Estimated by a model fitted to DFT

Q: What does estimated HSE06 give for a beryllium atom at an interstitial site paired with a F_i interstitial in MgO [Fm-3m] (remark: shallow levels aren't counted)?
A: The energy of the +1/-1 transition above the valence band top is 5.9 eV.

Q: What does surrogate HSE06 hybrid DFT give for F on O's site next to interstitial vanadium (V, which isn't a vacancy) in rutile GeO2 [P42/mnm] (remark: shallow levels aren't counted)?
A: The trap level Et − Ev (0/+1) is 3.53 eV.

Task: estimate the ML-HSE06 result for a complex of Zr in place of one Hf atom and a Ni interstitial in ferroelectric orthorhombic HfO2 (remark: shallow levels aren't counted).
Answer: thermodynamic +1/0 level above the valence band 3.22 eV

Task: estimate the ML-estimated HSE06 result for the C_Ga-Mo_Ga complex in alpha-GaN (remark: shallow levels aren't counted).
Answer: position of the +1/0 level above the VBM 2.94 eV

Q: What does surrogate HSE06 give for In on Zr's site next to N on O's site in monoclinic ZrO2 (remark: shallow levels aren't counted)?
A: The location of ε(+6/+4) above the valence band edge is 0.33 eV.

Task: estimate the surrogate HSE06 result for a complex of Ba replacing a Hf atom and Sr on the Hf site in Hf0.5Zr0.5O2 in hafnia's polar orthorhombic form, with Hf and Zr in alternate (001) planes (remark: shallow levels aren't counted).
Answer: -2/-4 level, VBM-referenced 1.93 eV

Q: What does ML-estimated HSE06 give for a complex of an interstitial Na atom and Ge substituting for Al at nearest-neighbour separation in wurtzite AlN (remark: shallow levels aren't counted)?
A: The ε(-1/-2) referenced to the valence band edge is 5.54 eV.

Task: estimate the ML-predicted HSE06 result for the F_i defect adjacent to C on the O sublattice in θ-Al2O3 (remark: shallow levels aren't counted).
Answer: +5/+3 level, VBM-referenced 0.4 eV